Estimates for ideal, clean interfaces

Within ML-estimated r2SCAN+rVV10, Pna21 MgSiN2(010) on Pnnm InS(010) is found to have an interfacial work of separation of 1.11 J m⁻².

a rhombohedral NiS(11-20)/β-Mn-type Mo3Al2C(110) stack was studied in ML-estimated r2SCAN+rVV10, where its interfacial work of separation equals 3.28 J m⁻².

Within ML-estimated r2SCAN+rVV10, the Sb2O3(100) (valentinite structure)/Pt(111) interface (remark: this method failed a lab check: a work of adhesion's change between two substrates) is found to have an interfacial work of separation of 0.9 J m⁻².

a cubic CoSi2(111)/cubic YZn(111) stack was studied in ML-estimated r2SCAN+rVV10, where its interfacial work of separation equals 2.88 J m⁻².

Within ML-estimated r2SCAN+rVV10, a tetragonal MnGa(001)/cubic NbRuSb(100) stack (remark: this method failed a lab check: work of separation) is found to have an interfacial work of separation of 3.02 J m⁻².

Pnma Ni2Ge(001) on I41/a SrWO4(001) was studied in ML-estimated r2SCAN+rVV10 (remark: this method failed a lab check: work of separation), where its interfacial work of separation equals 1.01 J m⁻².

Within ML-estimated r2SCAN+rVV10, a cubic PrB6(111)/cubic HoTe(100) stack is found to have an interfacial work of separation of 1.15 J m⁻².

a cubic BaNbO3(111)/cubic YZn(100) stack was studied in ML-estimated r2SCAN+rVV10, where its interfacial work of separation equals 2 J m⁻².